Estimates from a network trained on simulations for materials that may not exist.

Calculations on the junction between SrSnO₃ and K₀.₅Ag₀.₅Ta₀.₅Sb₀.₅O₃, (001) orientation, at the in-plane lattice constant of KTaO₃ with an ML model of a dielectric-dependent hybrid with spin–orbit coupling (remark: this method failed a lab check) yield a VBO (first layer relative to the second layer) of -0.52 eV. Calculations on Fe₂IrPt₂ (Immm) with ML-DFT-r2SCAN yield an intraband plasma frequency of 4.34 eV. Calculations on CaHgH₁₀C₁₂N₂Cl₄ (P-1) with ML-r2SCAN+rVV10 yield a predicted VBM–CBM gap of 2.52 eV. With ML-r2SCAN+rVV10, we obtain for a neutral Ba vacancy (VBa) in Ba₃SiH₂ (Fddd) (Ba-rich) an E_f of 2.13 eV. Calculations on Ag(001) on B2O3(01−11) (trigonal boria structure) with ML-r2SCAN+rVV10 with HSE06 band edges yield a barrier height ΦBn of 2.72 eV. Calculations on Sc₃V₁₁C₁₃ (R3m) with ML-DFT-r2SCAN yield a formation energy of -0.58 eV per atom. Calculations on ZrIr₂/AlGaAs₂ (110) with ML-r2SCAN with HSE06 band edges (remark: this method failed a lab check) yield a barrier height ΦBn of 0.68 eV. Calculations on the NbCPt(111) surface (Cmcm) with ML-DFT-PBEsol yield an E_surf of 1.89 J/m^2. Calculations on Ca₃Gd₂Sn₃UF₁₈ (P1) with ML-PBE0 yield a predicted VBM–CBM gap of 3.26 eV. With ML-r2SCAN with hybrid band edges, we obtain for an amorphous HfSb₀.₅₂O₁.₂₂ gate dielectric on single-layer WS₂ (remark: a learned potential made the glass; this method failed a lab check) a CBO (insulator relative to the semiconductor) of 1.41 eV. With ML-DFT-r2SCAN, we obtain for LaPb3 on ZnTe(110) a specific interfacial energy of -0.30 J/m^2. With an ML model of a dielectric-dependent hybrid with spin–orbit coupling, we obtain for the junction between β-Al₁.₅In₀.₂₅Ga₀.₂₅O₃ and β-Al₀.₅In₀.₂₅Ga₁.₂₅O₃, (−201) orientation, at the in-plane lattice constant of β-Ga₂O₃ (remark: this method failed a lab check) a CBO (second layer relative to the first layer) of -0.72 eV. Calculations on Ag3InGa2S6 (I-4) with ML-r2SCAN+rVV10 yield a hole mass of 1.15 m_0. Calculations on the CaZrNb₂O₈(310) surface (I-4m2) with ML-r2SCAN+rVV10 yield an E_surf of 1.06 J/m^2. With ML-r2SCAN+rVV10, we obtain for Pm-3m Fe4N(100) on P-3m1 MgBe2N2(10-11) (remark: this method failed a lab check) a work of separation (WoS) of 2.03 J/m^2. Calculations on melt-quenched amorphous Ga₄₄Sb₈Se₇Te₄₁ with ML-r2SCAN+D3 (remark: a learned potential made the glass) yield a ΔEf of -0.31 eV per atom.